In0.1875Ga0.8125As0.6875Sb0.3125/InGaAs (75% In) heterostructure, strained to InP (001) by ML-HSE06+SOC (remark: this method failed a lab check) -> conduction band discontinuity ΔEc (positive if higher in In0.75Ga0.25As) -0.36 eV
Ba-doped Au at 400 K by ML-r²SCAN -> GB segregation free energy -1.71 eV
BaLaAgTe2Se (Cmcm, orthorhombic), at 300 K by ML-r2SCAN+rVV10 -> monoisotopic lattice thermal conductivity 1.68 W m⁻¹ K⁻¹
RbLaS2 (R-3m), at 300 K by ML-r2SCAN+rVV10 -> monoisotopic lattice thermal conductivity 3.6 W m⁻¹ K⁻¹
Am(IO3)3 (P21/c, monoclinic) by ML-r²SCAN -> mh* 27.7 m_e
Mn23O32 (C2/m) by ML-r2SCAN+U -> estimated band gap Eg 0.60 eV
bilayer SnCr2S4 by ML-r2SCAN+rVV10 (remark: this method failed a lab check) -> interlayer separation energy 0.401 J/m^2
Al(001) on Y2Si2O7(110) (thortveitite structure) by ML-r2SCAN+rVV10 with HSE06 band edges -> ΦBn 1.82 eV